Predictions of a model fitted to DFT for materials that may not exist:

[ML-r2SCAN+rVV10] CdGe2Te3 (Immm): shear modulus = 31 GPa
[ML-r2SCAN+rVV10] cubic BP(100) covered by marcasite-type NiSb2(110) (remark: this method failed a lab check): work of separation = 2.0 J/m²
[ML-r2SCAN+rVV10 with HSE06 band edges] R32 Ni3Se2(01-12) on P4mm PbTiO3(100) (remark: this method failed a lab check): electron barrier = 1.4 eV
[ML-r2SCAN+rVV10] a-Hf0.8Te0.2O2 (remark: a learned potential made the glass): density = 8.4 g/cm³
[ML-r2SCAN meta-GGA] AlBiCoTi (F-43m): predicted band gap = 0.0 eV
[ML-r2SCAN+U and HSE06] WYBa2O6 (C2/m): electronic permittivity = 4.6
[ML-HSE06 with spin-orbit coupling] ordered Ga0.875Al0.125P (F-43m): predicted band gap = 2.2 eV
[ML-PBE0] Hf2Ca3O7 (I4/mmm) (remark: without LO-TO splitting): highest zone-center phonon frequency = 758 cm⁻¹
[ML-HSE06+D3] K3BaHP2O8 (C2/m): formation energy = -2.5 eV per atom
[ML-r2SCAN meta-GGA] HgAg2SiSe2O2 (Pmn2_1): formation energy = -0.9 eV per atom
[ML-r2SCAN meta-GGA] LaSc2UAl4Zn4 (Cm): shear modulus = 54 GPa
[ML-r2SCAN+rVV10 with HSE06 band edges] orthorhombic PdSi(011)/rhombohedral GeSb2Te4(0001) contact (remark: this method failed a lab check): electron barrier = -0.1 eV